# Predictions of a model fitted to DFT for real and hypothetical materials

Calculations on Na4Ga3Si3O12I (P-43n) with ML-r2SCAN meta-GGA yield a maximum longitudinal piezoelectric voltage coefficient of 86 mV m/N.
Calculations on hexagonal GdPt2In (P63/mmc) with ML-r2SCAN meta-GGA yield an unscreened Drude plasma energy of 4.71 eV.
With ML-r2SCAN meta-GGA, we obtain for orthorhombic Nb2O5 (diniobium pentoxide) (Pmmn) a ZPE of 71.0 meV/atom.
Calculations on Pb4ZnSeS4 (I4/m) with ML-r²SCAN+rVV10 yield an energy of cohesion of 3.50 eV per atom.